Provenance: each value below was estimated by a machine-learned model emulating the named method, and none was calculated or measured. Some random noise has been added.

Going by surrogate HSE06, the defect-pair binding energy (all species neutral, positive for attraction) for a substitutional Co atom next to Br at a site normally held by Si in Si should be about 1.8 eV.
Property: defect-pair binding energy; system: a pair of adjacent defects in SiGe (F-43m) comprising a vacancy on the Ge sublattice and a single Ba atom replacing Si (remark: all defects neutral); surrogate HSE06 value: about 2.6 eV.
According to surrogate HSE06, the neutral-pair binding energy (positive when the pair is more stable than its separate neutral parts) for the first-neighbour pair formed by a vacancy left by a missing Ge atom and O occupying one Si site in SiGe (F-43m) equals about 1.43 eV.
Checked the surrogate HSE06 neutral-pair binding energy for Ni at an interstitial site and the Ni interstitial side by side in silicon and got about 0.9 eV.
Our surrogate HSE06 estimate of the neutral-state binding energy for SiGe with substitutional Fe on the Si site sitting right next to the Na_Ge substitutional defect is 1.9 eV.
We report the surrogate HSE06 interstitial trapping energy (energy before capture minus energy after, neutral charge states throughout) for interstitial Cl bound to the vacancy-dopant cluster ZnV in germanium as 3.2 eV.
The surrogate HSE06 functional places the binding energy (neutral pair relative to its separate neutral parts, positive if bound) for a single Co interstitial directly beside a single N atom replacing Ge in SiGe, ordered as zinc blende (the real alloy is random) at 1.41 eV.
